Machine-learning estimates, not calculations

m-HfO2, complex formed by H in an interstitial position and a Ti-on-Hf substitution (H(i)–Ti(Hf)) | ML-estimated HSE06 hybrid DFT (remark: shallow levels aren't counted) | (0/-2) transition level above the valence band 4.39 eV
c-BN, complex formed by a W-on-B substitution and an O-on-N substitution (W(B)–O(N)) | ML-HSE06 hybrid DFT (remark: shallow levels aren't counted) | (+3/+2) triple donor level above the valence band 1.31 eV